Surrogate-model predictions

4H-SiC [P63mc], La on C's site next to a vacancy of C / surrogate DFT-HSE06 / binding energy (positive if they attract) (La_C(0) + v_C(+2) → La_C–v_C(+2)) 2.81 eV
m-hafnium oxide, V<sub>Hf</sub>–Cu<sub>i</sub> center / ML-DFT-HSE06 / binding energy (positive if they attract) (between neutral defects) 6.87 eV